{"compound": "Be2ZnCdS4", "space_group": "P-1", "system": "Cd migration by the interstitial mechanism, charge: 2, path: the easiest", "method": "ML-r2SCAN+rVV10 on a learned potential's paths", "migration barrier [eV]": 0.5}
{"compound": "non-crystalline Se-H (36 at.% H, balance Se, density 1.868 g/cm³)", "method": "ML-r2SCAN+rVV10", "remark": "a learned potential made the glass", "Young's modulus [GPa]": 19}
{"compound": "β-Al1.5In0.25Ga0.25O3/β-AlGaO3 on β-Al0.5Ga1.5O3(−201)", "method": "an ML model of a dielectric-dependent hybrid+SOC", "remark": "this method failed a lab check", "electron barrier from the first layer into the second [eV]": -0.2}
{"compound": "Te2MgGa", "space_group": "P4/mmm", "method": "ML-r2SCAN", "plasma frequency [eV]": 4.9}
{"compound": "AuAl7F24", "space_group": "I4/m", "method": "ML-r2SCAN", "predicted band gap [eV]": 1.9}
{"compound": "Y3PdLa2 intermetallic", "space_group": "P-3m1", "method": "ML-r2SCAN", "bulk modulus [GPa]": 41}
{"compound": "InPd3Al2 intermetallic", "space_group": "P6/mmm", "method": "ML-r2SCAN", "bulk modulus [GPa]": 132}
{"compound": "Hf2TiN", "space_group": "P63/mmc", "method": "ML-r2SCAN", "bulk modulus [GPa]": 152}
{"compound": "Au(111)/BiOCl(001) (matlockite type)", "method": "ML-r2SCAN+rVV10 with HSE06 band edges", "electron barrier [eV]": 0.4}
{"compound": "SrAu2O6", "space_group": "Cmcm", "method": "ML-r2SCAN", "remark": "without LO-TO splitting", "top optical phonon [cm-1]": 727}
{"compound": "Zr3Au on AlGaN2(000-1)", "method": "ML-r2SCAN with HSE06 band edges", "remark": "this method failed a lab check", "electron barrier [eV]": 1.2}
{"compound": "non-crystalline Ge-Se-Zn (36 at.% Se and 11 at.% Zn, balance Ge)", "method": "ML-r2SCAN with HSE06's shift", "remark": "a learned potential made the glass; this method failed a lab check", "predicted Tauc gap [eV]": 0.7}
{"compound": "Ca9Ag8RuF30 (calcium silver ruthenium fluoride)", "space_group": "P-31c", "method": "ML-r2SCAN", "static permittivity": 8}
{"compound": "Pt(111)/WO3(010) (monoclinic tungsten trioxide type)", "method": "ML-r2SCAN+rVV10 with HSE06 band edges", "electron barrier [eV]": 0.2}
{"compound": "NbCu3O2S2", "space_group": "Cmm2", "method": "ML-r2SCAN", "static permittivity": 8}
{"compound": "AlWO6H3", "space_group": "P6_3", "system": "tungsten vacancy", "method": "ML-HSE06", "remark": "further charges may be stable", "transition level above valence band (+1/0) [eV]": 2.2}
{"compound": "Nb4Rh3 intermetallic", "space_group": "P6/mmm", "method": "ML-r2SCAN", "energy of formation [eV/atom]": -0.4}
{"compound": "Ni2AgIn2 intermetallic", "space_group": "P4/mbm", "system": "(101) face", "method": "ML-r2SCAN", "work function [eV]": 4.3}
{"compound": "YAsS3", "space_group": "Pnma", "system": "interstitial sulfur, in the growth limit that most favours this defect", "method": "ML-r2SCAN+rVV10 with HSE06 band edges", "remark": "further charges may be stable", "formation energy with Fermi level in mid gap [eV]": 1.0}
{"compound": "non-crystalline SiZrHfBON (23.1 at.% Si, 8 at.% Zr, 3.8 at.% Hf, 3 at.% B, 37.9 at.% O and 24.2 at.% N)", "method": "ML-r2SCAN with HSE06's shift", "remark": "a learned potential made the glass; this method failed a lab check", "predicted Tauc gap [eV]": 3.9}
{"compound": "CaLa3Al6In2", "space_group": "Pm", "method": "ML-r2SCAN", "bulk modulus [GPa]": 59}
{"compound": "PdSn4 on an AlGaAs2(110) substrate", "method": "ML-r2SCAN with HSE06 band edges", "remark": "this method failed a lab check", "electron barrier [eV]": 1.0}
{"compound": "MoOS", "space_group": "P-6m2", "method": "ML-r2SCAN+D4", "shear modulus [GPa]": 47}
{"compound": "In0.0625Ga0.9375P0.5625Sb0.4375/Al0.75Ga0.25As0.6875Sb0.3125 heterojunction, strained to In0.498Ga0.502As (001)", "method": "ML-HSE06+SOC", "remark": "this method failed a lab check", "hole barrier from the first layer into the second [eV]": 0.3}